ML estimates for materials that may not exist (not simulated directly).

According to ML-DFT-r2SCAN, rhombohedral Zn3CuNiTe2 (R-3m) has a plasma frequency of 3.68 eV. According to ML-DFT-r2SCAN, monoclinic RhPd8Cu2 (C2/m) has a plasma frequency of 3.97 eV. According to ML-DFT-r2SCAN, cubic Si3Ag4Sn4 (I-43m) has a plasma frequency of 2.76 eV. According to ML-DFT-r2SCAN, tetragonal Sr3La3SiGeN6 (P4/nmm) has a plasma frequency of 2.23 eV.